The numbers that follow are not calculations or measurements: all are machine-learned estimates of what the specified method would give. Some random noise has been added.

With exchange and correlation described by estimated HSE, the binding energy of the complex for neutral pair from neutral constituents (positive means attraction) for the Fe-Sn pair (Fe_Si–Sn_Si) in zinc blende Si0.5Ge0.5 (F-43m, alloy in an ordered configuration) is about 0.9 eV.
For the O(Si)-N(i) associate in Si, estimated HSE gives the binding energy (positive if they attract) (between neutral defects) as about 2.1 eV.
Estimated HSE | a vacant site bordered by one Mg and three Be in substitutional positions in diamond-cubic Ge (Fd-3m) | full dissociation energy (cost of separating the cluster into a vacancy and individual dopants, all neutral) | about 2.4 eV
In the estimated HSE description of the (Ru(Si) + S(Si)) complex in zincblende Si0.5Ge0.5 (F-43m, no. 216, chemically ordered alloy), the binding energy (positive if they attract) (between neutral defects) is about 1.4 eV.
[estimated HSE] The pair binding energy for neutral pair from neutral constituents (isolated defects minus complex) for a complex of a tungsten interstitial defect and a palladium interstitial defect in zinc-blende SiGe (chemically ordered alloy) is 1.2 eV.
The estimated HSE number for the binding energy (positive if they attract) (between neutral defects) of Mn_Si–F_i in diamond cubic silicon (Fd-3m) is 1.1 eV.
The estimated HSE functional places the pair binding energy (energy released on pairing) for neutral defects for the (Br_Ge–Sb_Ge) defect complex in zinc-blende Si0.5Ge0.5 (long-range-ordered alloy) at 0.71 eV.
For the Y_Ge–W_i complex in zinc blende SiGe (an ordered alloy), estimated HSE gives the pair binding energy (neutral defects, positive means attraction) as 2.1 eV.
We consider the Hf_Si-Na_Ge associate in zinc-blende SiGe (F-43m, No. 216, ordered alloy phase), for which the estimated HSE binding energy (positive if they attract) (between neutral defects) is 2.5 eV.
If you need the binding energy of the added interstitial for diamond cubic Si (Fd-3m) containing Fe at an interstitial site attached to a monovacancy with one N substituted in its first shell (remark: all defects neutral), estimated HSE gives 3.40 eV.
Density functional theory with estimated HSE puts the association energy (neutral defects, positive = bound) for the vacancy-W pair (VGe–WGe) in zinc-blende Si0.5Ge0.5 (F-43m, ordered alloy structure) at 2.19 eV.
Modelling Bi on Si's site next to Hf on Si's site in diamond cubic Si (Fd-3m) with estimated HSE, one finds that the binding energy (positive if they attract) (between neutral defects) is about 1.1 eV.
As for a single Sn4V defect in diamond cubic Si (Fd-3m) with an interstitial Ru atom attached (remark: all defects neutral), the stepwise interstitial binding energy with estimated HSE comes out at 1.9 eV.
The value we adopt for the estimated HSE complex binding energy (neutral defects, positive if bound) of the Sc_Ge-Sn_Si complex in zinc blende SiGe (ordered alloy) is 0.66 eV.
For reference, the estimated HSE binding energy (positive if they attract) (between neutral defects) for the nickel-boron pair (Ni_Ge–Bᵢ) in diamond-cubic Ge (Fd-3m) is about 2.87 eV.
